{"compound": "Sc3Ge(10-10)", "space_group": "P6_3/mmc", "method": "ML-RPBE", "E_ads(N) from RPBE [eV]": -2.97}
{"compound": "RbBiS2", "space_group": "C2/c", "system": "(110) surface", "method": "an ML model of the study of adsorption in HSE06+D4 (starting from r2SCAN+rVV10's structures)", "energy of adsorption of CO from the D4-corrected HSE06 hybrid functional [eV]": -0.26}